ML-r2SCAN+rVV10 with HSE06 band edges gives SrSnO3(010) covered by Pd3Te2(010) (remark: this method failed a lab check) a Schottky barrier Φn of 1.20 eV.
ML-r2SCAN gives a film of Pd on CdSe(000-1) an interfacial energy of 0.35 J/m^2.
ML-r2SCAN predicts that the (20-1) surface of CrVW2O8 [C2/m] has a surface energy σ of 1.19 J/m^2.
ML-r2SCAN predicts that Mg2Pd7Sn2 [R-3m, rhombohedral] has a plasma energy of 5.31 eV.
ML-r2SCAN gives YGa2 on GaSb(110) an interfacial energy of 0.53 J/m^2.
ML-r2SCAN+rVV10 with HSE06 band edges predicts that P63/mmc Ru(10-10) on C2/m BaBi2O4(100) (remark: this method failed a lab check) has a Schottky barrier Φn of 0.92 eV.
ML-r2SCAN+rVV10 predicts that NPd3Sc8Te24 [C2/m, monoclinic] has a shear modulus of elasticity of 16.1 GPa.
ML-r2SCAN predicts that the a-SiO2/a-HfO2 heterostructure with a ternary oxide interlayer of 50 cation% Ce and 50 cation% Sm (remark: a learned potential made the glass; this method failed a lab check; the HfO2 is largely crystalline) has a ΔVT of -0.480 V.
ML-r2SCAN+D4 predicts that a (001)-oriented surface of MgTe (magnesium telluride) [P4/nmm, tetragonal] has a VBM depth below vacuum of 5.82 eV.
ML-r2SCAN gives S6Sc2SrTi [R-3, rhombohedral] a mh* of 0.64 m_0.
ML-DD-RSH-CAM gives Si on Ta's site in BaSrScTaO6 [I-4] (remark: further charges may be stable) a (0/+) CTL above the VBM of 1.72 eV.
ML-r2SCAN with HSE06 band edges predicts that a film of HfPd3 on CdSe(000-1) (remark: this method failed a lab check) has a Schottky barrier Φn of 0.17 eV.